{"formula": "Al0.1875Ga0.8125As0.25Sb0.75/Zn0.4375Cd0.3125Mg0.25Se on a (110) InP substrate", "xc": "ML-HSE06 with spin–orbit coupling", "remark": "this method failed a lab check", "electron barrier from the first layer into the second [eV]": -0.4}
{"formula": "In0.75Ga0.25As/In0.1875Al0.8125P0.0625Sb0.9375 on GaSb(110)", "xc": "ML-HSE06 with spin–orbit coupling", "remark": "this method failed a lab check", "electron barrier from the first layer into the second [eV]": 1.4}
{"formula": "In0.25Al0.75As0.125P0.875/In0.0625Al0.9375As0.625Sb0.375 on a (001) InP substrate", "xc": "ML-HSE06 with spin–orbit coupling", "remark": "this method failed a lab check", "electron barrier from the first layer into the second [eV]": 0.4}
{"formula": "Zn0.25Mg0.75Se/In0.125Al0.875As0.375Sb0.625 on Al0.75Ga0.25Sb(110)", "xc": "ML-HSE06 with spin–orbit coupling", "remark": "this method failed a lab check", "electron barrier from the first layer into the second [eV]": 0.5}